Formula & Space group & Case & Theory & Heat capacity weighted anharmonic linewidth percent of frequency \\
\hline
triclinic Sr$_{9}$CuSb$_{6}$Te$_{3}$As & P1, No. 1 & at 300 K & ML-r2SCAN+rVV10 & 1.76 \\
triclinic Ge$_{3}$Se$_{7}$ & P-1, No. 2 & at 300 K & ML-r2SCAN+rVV10 & 1.86 \\
rhombohedral Gd$_{2}$V$_{2}$O$_{2}$Se$_{3}$ & R-3m, No. 166 & at 300 K & ML-r2SCAN meta-GGA & 1.11 \\
ZnGa4CoAgSe6 & Cm & at 300 K & ML-r2SCAN+rVV10 & 2.19 \\
half-Heusler HfNiSi & - & at 300 K & ML-r2SCAN meta-GGA & 0.51 \\
triclinic Bi$_{4}$Ta$_{2}$O$_{11}$ & P-1, No. 2 & at 300 K & ML-r2SCAN meta-GGA & 5.70 \\
orthorhombic BaSrMgSb$_{2}$ & Cmc2$_{1}$, No. 36 & at 300 K & ML-r2SCAN+rVV10 & 1.36 \\
RbNdSiS4 & P21 & at 300 K & ML-r2SCAN meta-GGA & 2.76 \\
tetragonal LaAsS$_{4}$ & I4$_{1}$/acd, No. 142 & at 300 K & ML-r2SCAN+rVV10 & 2.13 \\
triclinic BaSiB$_{2}$S$_{2}$O$_{4}$ & P-1, No. 2 & at 300 K & ML-r2SCAN+U & 3.31 \\
monoclinic RbCr$_{4}$AgIr$_{2}$O$_{16}$ & C2/m, No. 12 & at 300 K & ML-r2SCAN meta-GGA & 3.48 \\
trigonal Cd$_{2}$As$_{2}$O$_{7}$ & P-31m, No. 162 & at 300 K & ML-r2SCAN meta-GGA & 3.07 \\